Machine-learning estimates, not calculations

Calculations on a P6/mmm LaGa2(10-12)/Fm-3m La(100) stack with ML-r2SCAN+rVV10 yield a separation work of 2.45 J m-2.